Values estimated by a neural network for known or invented materials (not calculations)

BrIPt (Pbca, No. 61) | an ML model of a calculation of effective masses (r2SCAN on HSE06+D3's structure, without spin-orbit coupling) | average hole effective mass 1.7 m₀
Am2Cl6F3Rb3 (P-1, No. 2) | ML-r2SCAN+rVV10 | hole effective mass mh* 18 m₀
NiO8P2Sb (P21/c, No. 14) | ML-r2SCAN+U | hole effective mass mh* 6 m₀
C10H6Br2O2 (P21/c, No. 14) | ML-r2SCAN+rVV10 | hole effective mass mh* 5 m₀
Al5O12Sc3 (Ia-3d, No. 230) | ML-r2SCAN, averaged at 300 K, over all directions | average hole effective mass 4 m₀
I16Li3Mn12O8 (C2/m, No. 12) | ML-r2SCAN+U | hole effective mass mh* 2.4 m₀
C2H9NO6P2 (P-1) | ML-r2SCAN+rVV10 | hole effective mass mh* 14 m₀
LiAcBiH (P3m1) | ML-r2SCAN | hole effective mass mh* 0.5 m₀
AgCdO2 (C2/m, No. 12) | ML-r2SCAN+U | hole effective mass mh* 1.0 m₀
Ca2NbMoO6 (P21/c) | ML-r2SCAN+U | hole effective mass mh* 4 m₀
BeN4Sn2Zn (I-4, No. 82) | ML-r2SCAN | hole effective mass mh* 0.9 m₀
SiSbF (P3m1) | ML-r2SCAN+rVV10 | hole effective mass mh* 0.4 m₀
Cr2MnRb2S6 (P3m1, No. 156) | ML-r2SCAN | hole effective mass mh* 2.9 m₀
AcC2CsO6 (Pmc21, No. 26) | ML-r2SCAN | hole effective mass mh* 5 m₀
La4Ni3O9 (C2221) | ML-r2SCAN+U | hole effective mass mh* 3.2 m₀
tribarium tungstate (Ba3WO6) (Fm-3m, No. 225) | ML-r2SCAN | hole effective mass mh* 3.1 m₀